Within ML-r²SCAN, Y4InC2S (P-6m2) is found to have a plasma frequency of 2.7 eV.
Within ML-r²SCAN, PrNiBN (P4/nmm) is found to have a plasma frequency of 4.5 eV.
Ba2TiNbN6 (Fm-3m) was studied in ML-r2SCAN+U, where its plasma frequency equals 3.4 eV.
Within ML-r²SCAN, GdSmPt10 (Pmmm) is found to have a plasma frequency of 4.9 eV.